At the ML-r²SCAN with HSE06 band edges level, N incorporated on the O sublattice (NO) in Be4In3Mg2Nb3O18 [I41/a] (remark: further charges may be stable) shows an E(+/0) - E_VBM of 1.66 eV.
At the ML-r²SCAN with HSE06 band edges level, Zr incorporated on the Sc sublattice (ZrSc) in discandium trisulfide [C2/m] (remark: further charges may be stable) shows an E(+/0) - E_VBM of 1.88 eV.